Surrogate-model predictions

{"compound": "wurtzite AlN", "space_group": "P63mc", "system": "Sc on Al's site next to Zr on Al's site", "method": "surrogate HSE06", "binding energy of the complex for Sc_Al[0] + Zr_Al[−] ⇌ (Sc_Al–Zr_Al)[−] (energy released on pairing) [eV]": 0.58}